These calculated values have been blurred a little, so none is exact

## ferroelectric orthorhombic HfO2, La-Mg pair (La_Hf–Mg_Hf)
approximate HSE results
transition level above valence band (-1/-3): 2.02 eV

## wurtzite GaN (space group P63mc), C on Ga's site next to Li on Ga's site
approximate HSE results
transition level above valence band (0/-1): 2 eV

## corundum (Al2O3), C-Zn pair (C_Al–Zn_Al)
approximate HSE results
transition level above valence band (+1/0): 0.84 eV

## monoclinic ZrO2 (space group P21/c), Al on Zr's site next to N on O's site
approximate HSE results
remark: Al_Zr–N_O(+6) has rearranged away from the named sites; Al_Zr–N_O(+6) may not be converged; Al_Zr–N_O(+4) has rearranged away from the named sites
transition level above valence band (+6/+4): 1.21 eV

## HfZrO4 (space group Pc), N on O's site next to W on Hf's site, an ordered alloy
approximate HSE results
remark: the host may rearrange around N_O–W_Hf(+7); N_O–W_Hf(+7) may not be converged; N_O–W_Hf(+5) may not be converged; a level of N_O–W_Hf may be missing
transition level above valence band (+7/+5): 1.25 eV

## quartz (SiO2) (space group P3221), Mg-Zr pair (Mg_Si–Zr_Si)
approximate HSE results
remark: Mg_Si–Zr_Si(0) has rearranged away from the named sites; the host may rearrange around Mg_Si–Zr_Si(0)
transition level above valence band (0/-2): 3.16 eV

## monoclinic Ga2O3, Be-Be pair (Be_Ga–Be_Ga)
approximate HSE results
transition level above valence band (0/-1): 1.35 eV

## Si, divacancy (V2) (V_Si–V_Si)
approximate HSE results
remark: at or just beyond a band edge in HSE06
transition level above valence band (+2/+1): 0.17 eV

## β-Si3N4 (space group P63/m), Mg on Si's site next to a vacancy of N
approximate HSE results
transition level above valence band (+1/-1): 1.01 eV